## Cu8Ga7PtO16 in P1
ML-HSE06 results
estimated E_gap: 0.90 eV

## Al5Si6Ag5Ge4As20 in P-1
ML-HSE06 with spin-orbit coupling results
estimated E_gap: 0.79 eV

## K6SnGeO7 in P21/c
ML-HSE06 results
estimated E_gap: 4.05 eV

## C18H22Cs2O4 in P-1
ML-HSE06 results
estimated E_gap: 5.03 eV